Calculated results with some random noise added

| Crystal | Symmetry | Case | Theory | Remark | Result |
|---|---|---|---|---|---|
| HfZrO4 (HZO) | Pc, #7 | complex formed by C substituting for O and a H interstitial defect, atomically ordered alloy | approximate HSE06 | - | (5+/3+) charge transition level above the VBM 2.73 eV |
| 4H-silicon carbide | - | complex formed by Mg substituting for Si and the Si vacancy | approximate HSE06 | Mg_Si–v_Si(-1) can rearrange into a lower defect; the host may rearrange around Mg_Si–v_Si(-1); Mg_Si–v_Si(-2) can rearrange into a lower defect; Mg_Si–v_Si can rearrange into a lower defect | (-/2-) charge transition level above the VBM 2.1 eV |
| hexagonal gallium nitride | - | complex formed by Mn substituting for Ga and Zn substituting for Ga | approximate HSE06 | - | (+/0) charge transition level above the VBM 1.29 eV |
| baddeleyite-type hafnium oxide | - | complex formed by Ti substituting for Hf and Zr substituting for Hf | approximate HSE06 | - | (0/-) charge transition level above the VBM 3.1 eV |
| alpha-quartz silica | P3221, #154 | complex formed by As substituting for Si and C substituting for O | approximate HSE06 | As_Si–C_O(+4) may not be converged; As_Si–C_O can rearrange into a lower defect; the host may rearrange around As_Si–C_O(+2); the host may rearrange around As_Si–C_O(+4) | (4+/2+) charge transition level above the VBM 0.82 eV |
| m-zirconia | - | complex formed by C substituting for O and C substituting for O | approximate HSE06 | C_O–C_O(+8) has rearranged away from the named sites; C_O–C_O(+8) may not be converged; C_O–C_O(+6) may not be converged; a level of C_O–C_O may be missing | (8+/6+) charge transition level above the VBM 1.02 eV |
| zinc-blende GaAs | F-43m | Be on Ga's site next to Ga on As's site | approximate HSE06 | at or just beyond a band edge in HSE06 | (2-/3-) charge transition level above the VBM 1.6 eV |
| A-type lanthanum oxide | - | Ge substituting for La | approximate HSE06 | - | (+/-) charge transition level above the VBM 3.55 eV |